At the ML-r2SCAN+rVV10 level, monolayer HfSe2 on NiSi2(110) shows an unrelaxed work of adhesion of 0.4 J m-2.
According to ML-r2SCAN+rVV10, the single-layer ZrS3/VTe2 interface has an unrelaxed work of adhesion of 0.3 J m-2.